Estimated by a model fitted to DFT

estimated r2SCAN+rVV10 predicts that a Ba3SnO (110) [Pm-3m]/TmMg (110) [Pm-3m] junction has a work of separation of 0.97 J m⁻².